# Surrogate-model predictions for known or invented materials

Task: estimate the ML-DFT-r2SCAN result for the (01-18) surface of PbScS2 (space group R-3m).
Answer: surface energy 0.39 J/m2

Task: estimate the ML-DFT-r2SCAN result for the Zn<sub>3</sub>CuFe<sub>2</sub> (10-13) surface (space group P6<sub>3</sub>/mmc).
Answer: surface energy 1.63 J/m2

Q: What does ML-DFT-r2SCAN give for the (001) surface of Mg2GeSiN4 (space group I-42m)?
A: The surface energy is 2.24 J/m2.

Q: What does ML-DFT-r2SCAN give for the (001) surface of SrMg6Al19Ni7 (space group P4/mmm)?
A: The surface energy is 0.77 J/m2.

Q: What does ML-DFT-r2SCAN give for the PdScB (001) surface (space group Pmmm)?
A: The surface energy is 1.93 J/m2.

Q: What does ML-r2SCAN+rVV10 give for the ordered Ca<sub>3</sub>Al<sub>0.25</sub>Ga<sub>0.75</sub>As<sub>3</sub> (001) surface (space group P-1)?
A: The surface energy is 0.76 J/m2.

Q: What does ML-DFT-r2SCAN give for the Mn<sub>4</sub>NbMg<sub>3</sub> (116) surface (space group I4/mmm)?
A: The surface energy is 1.33 J/m2.

Q: What does ML-r2SCAN+rVV10 give for the PdAg<sub>3</sub>Te<sub>4</sub> (021) surface (space group C2)?
A: The surface energy is 0.47 J/m2.

Task: estimate the ML-DFT-r2SCAN result for the ScBi<sub>16</sub>Gd<sub>15</sub>O<sub>48</sub> (01-12) surface (space group R3).
Answer: surface energy 0.69 J/m2

Q: What does ML-r2SCAN+rVV10 give for the Ga<sub>7</sub>Sb<sub>2</sub>SeS<sub>12</sub> (11-20) surface (space group R3c)?
A: The surface energy is 0.44 J/m2.

Q: What does ML-DFT-r2SCAN give for the (110) surface of Na3HfV2S6 (space group C2/m)?
A: The surface energy is 0.68 J/m2.

Task: estimate the ML-DFT-r2SCAN result for the (100) surface of C7H8O2S (space group P21/c).
Answer: surface energy 0.04 J/m2

Q: What does ML-DFT-PBEsol give for the ordered In<sub>1.5</sub>Ga<sub>0.5</sub>C (10-11) surface (space group P6<sub>3</sub>/mmc)?
A: The surface energy is 0.60 J/m2.

Q: What does ML-DFT-r2SCAN give for the InRh<sub>3</sub>Ca<sub>2</sub> (11-22) surface (space group P6<sub>3</sub>/mmc)?
A: The surface energy is 1.26 J/m2.

Q: What does ML-DFT-r2SCAN give for the (110) surface of Ag2ZnGeS4 (space group I-4)?
A: The surface energy is 0.52 J/m2.

Task: estimate the ML-DFT-r2SCAN result for the (100) surface of Ag2PaTe3 (space group C2/m).
Answer: surface energy 0.27 J/m2

Q: What does ML-DFT-r2SCAN give for the ZnAu<sub>3</sub>Mg<sub>2</sub>Y<sub>3</sub> (001) surface (space group Amm2)?
A: The surface energy is 1.19 J/m2.

Task: estimate the ML-DFT-r2SCAN result for the Cd<sub>8</sub>CuAs<sub>15</sub>Br<sub>32</sub> (22-1) surface (space group Cm).
Answer: surface energy 0.11 J/m2

Q: What does ML-DFT-r2SCAN give for the PtTa (001) surface (space group Pmma)?
A: The surface energy is 2.16 J/m2.

Task: estimate the ML-r2SCAN+U result for the (110) facet of potassium cuprate(III) (KCuO<sub>2</sub>) (space group Cmcm).
Answer: surface energy 0.24 J/m2

Q: What does ML-DFT-r2SCAN give for the (100) surface of Sr4ThHf3O12 (space group P4/mnc)?
A: The surface energy is 1.20 J/m2.

Q: What does ML-r2SCAN+U give for the TiScFe<sub>2</sub>O<sub>6</sub> (0001) surface (space group R3)?
A: The surface energy is 1.17 J/m2.

Q: What does ML-DFT-r2SCAN give for the Al<sub>3</sub>Ni<sub>4</sub>Ti (0001) surface (space group R-3m)?
A: The surface energy is 1.96 J/m2.

Q: What does ML-r2SCAN+rVV10 give for the Bi<sub>4</sub>In<sub>4</sub>IrLa<sub>3</sub>Sb<sub>4</sub> (102) surface (space group Pm)?
A: The surface energy is 0.80 J/m2.